# Output of a DFT surrogate (not calculations)

We ran ML-r²SCAN+rVV10 with HSE06 band edges on interstitial S in CdS (Pmma) (in the growth that favours it most) (remark: further charges may be stable) and found that its formation energy with Fermi level in mid gap is 1.24 eV. When a substitutional B impurity at the Lu site (BLu) in triclinic Ga7LuO12 (P-1) (growth conditions giving the lowest defect formation energy) is calculated with ML-r²SCAN with HSE06 band edges (remark: further charges may be stable), the formation energy with Fermi level in mid gap is 1.63 eV. When a vacancy on the Ge sublattice (VGe) in monoclinic AgGeLaS4 (P2_1) (growth conditions giving the lowest defect formation energy) is calculated with ML-r²SCAN+rVV10 with HSE06 band edges (remark: further charges may be stable), the formation energy with Fermi level in mid gap is 1.64 eV. When Sn vacancy in Sn2GeO4 (P21/c) (in the growth that favours it most) is calculated with ML-r²SCAN with HSE06 band edges (remark: further charges may be stable), the formation energy with Fermi level in mid gap is 1.26 eV. We ran ML-r²SCAN with HSE06 band edges on C vacancy in ScAlCS (P63mc) (in the growth that favours it most) (remark: further charges may be stable) and found that its formation energy with Fermi level in mid gap is 1.12 eV. When Cu on Zn's site in ZnBe2Se3 (Cc) (in the growth that favours it most) is calculated with ML-r²SCAN with HSE06 band edges (remark: further charges may be stable), the formation energy with Fermi level in mid gap is -0.25 eV. When a substitutional F impurity at the O site (FO) in h-InO3Y (growth conditions giving the lowest defect formation energy) is calculated with ML-r²SCAN with HSE06 band edges (remark: further charges may be stable), the formation energy with Fermi level in mid gap is -0.86 eV. When a substitutional Cs impurity at the Ba site (CsBa) in triclinic AsBaF7 (P-1) (growth conditions giving the lowest defect formation energy) is calculated with ML-r²SCAN with HSE06 band edges (remark: further charges may be stable), the formation energy with Fermi level in mid gap is 0.14 eV.